| compound | symmetry | case | theory | remark | result |
|---|---|---|---|---|---|
| clinopyroxene CaMgGe₂O₆ | - | (310) surface plane | ML-r2SCAN+U | - | surface energy 1.07 J/m² |
| LiBa4Be2Zr2B6O18BrCl2 | P42nm | - | ML-r²SCAN | - | electronic permittivity 3.07 |
| InSb/a-Sc₀.₆Y₀.₄O₁.₅ interface | - | - | ML-r2SCAN with hybrid band edges | a learned potential made the glass; this method failed a lab check | electron barrier 3.22 eV |
| K₂PO₂N | Cmcm | temperature: 300 | ML-r²SCAN | - | mean lattice thermal conductivity with one isotope of each element at 300 K by the Boltzmann equation in r2SCAN 2.07 W/(m K) |
| DyCl₃(001)/SnO₂(101) interface | - | - | ML-r2SCAN+rVV10 | this method failed a lab check | work of separation 0.59 J/m² |
| amorphous Si73Ca10Al10B7 oxynitride with 28% N | - | - | ML-r²SCAN | a learned potential made the glass | static dielectric constant 6.32 |
| TlAu31S16 | R-3m | - | ML-HSE06 | - | predicted band gap 2.48 eV |
| BiMg/a-ZrO₂ interface | - | - | ML-r²SCAN | a learned potential made the glass | unrelaxed work of separation 1.63 J/m² |
| amorphous Si70Ga30 oxide | - | - | ML-r2SCAN+rVV10 | a learned potential made the glass | Young's modulus 63 GPa |
| DyGe4O(YO3)3 | Cm | - | ML-HSE06 | 4f levels left out | predicted band gap 2.88 eV |
| 4H-SiC/a-Ga₀.₈Ir₀.₂O₀.₉₇N₀.₄₂ interface | - | - | ML-r2SCAN with hybrid band edges | a learned potential made the glass; this method failed a lab check | electron barrier -0.86 eV |
| Sr5(BO3)3Br | C2221 | - | ML-r²SCAN | - | static dielectric constant 9.9 |